A fitted model's guesses for possibly hypothetical materials (not first-principles results).

Al3Sc(111)/YF3(010) (β-YF3 type) interface | ML-r²SCAN+rVV10 with HSE06 band edges | Schottky barrier to the conduction band: 3.18 eV
Re(0001) on LiGaO2(100) (β-NaFeO2 structure) | ML-r²SCAN+rVV10 with HSE06 band edges | Schottky barrier to the conduction band: 1.60 eV
TiN(001) on SrHfO3(001) (orthorhombic perovskite structure) | ML-r²SCAN+rVV10 with HSE06 band edges | Schottky barrier to the conduction band: 1.29 eV
Ni(001) on InTaO4(010) (wolframite structure) | ML-r²SCAN+rVV10 with HSE06 band edges | Schottky barrier to the conduction band: 1.78 eV
Pb(001)/Sn-ended CaSnO3(010) (orthorhombic perovskite type) interface | ML-r²SCAN+rVV10 with HSE06 band edges | Schottky barrier to the conduction band: 1.17 eV
TiAl(101)/Si3N4(10−10) (α-silicon nitride structure) interface | ML-r²SCAN+rVV10 with HSE06 band edges | Schottky barrier to the conduction band: 3.47 eV
TiAl(101)/Li2O(111) (antifluorite type) interface | ML-r²SCAN+rVV10 with HSE06 band edges | Schottky barrier to the conduction band: 4.85 eV
Ag(001)/PbWO4(001) (scheelite type) interface | ML-r²SCAN+rVV10 with HSE06 band edges | Schottky barrier to the conduction band: 1.09 eV
In(101)/SnO2(110) (rutile type) interface | ML-r²SCAN+rVV10 with HSE06 band edges | Schottky barrier to the conduction band: -0.49 eV
Ti(0001)/TiO2(001) (brookite structure) interface | ML-r²SCAN+rVV10 with HSE06 band edges | Schottky barrier to the conduction band: 0.25 eV
Rh(001)/ZrO2(−111) (baddeleyite structure) interface | ML-r²SCAN+rVV10 with HSE06 band edges | Schottky barrier to the conduction band: 2.03 eV
Pt(001)/Y2O3(110) (bixbyite type) interface | ML-r²SCAN+rVV10 with HSE06 band edges | Schottky barrier to the conduction band: 2.96 eV
In(101)/BaF2(110) (fluorite type) interface | ML-r²SCAN+rVV10 with HSE06 band edges | Schottky barrier to the conduction band: 3.12 eV
Ta(110)/BaF2(111) (fluorite type) interface | ML-r²SCAN+rVV10 with HSE06 band edges | Schottky barrier to the conduction band: 2.36 eV
Pt3Sn(111)/NaTaO3(120) (orthorhombic perovskite type) interface | ML-r²SCAN+rVV10 with HSE06 band edges | Schottky barrier to the conduction band: 0.64 eV
Na(110)/HfSiO4(101) (zircon type) interface | ML-r²SCAN+rVV10 with HSE06 band edges | Schottky barrier to the conduction band: 2.29 eV